ML estimates for possibly hypothetical materials:

* Li3Co5Pt8 in Pmn21: ML-DFT (r2SCAN) plasma frequency 4.44 eV